Estimates from a network trained on simulations (not simulated directly).

formula & space group & theory & bulk modulus [GPa] \\
\hline
MoAl$_{8}$Mg$_{7}$O$_{3}$ & R$\bar{3}$m, No. 166 & ML-r²SCAN & 91 \\
Rh$_{4}$Bi$_{3}$LiRa$_{4}$O$_{18}$ & Im$\bar{3}$m, No. 229 & ML-r²SCAN & 133 \\